Properties predicted by machine learning for materials that may not exist (not calculations).

Calculations on a-Ta-Y-Si-O (cation ratio Ta:Y:Si = 56:26:18) with an ML model of a learned potential yield a ρ of 5.9 g cm⁻³.
With an ML model of a learned potential, we obtain for amorphous Ge71Y29 oxynitride with 24% N a ρ of 4.4 g cm⁻³.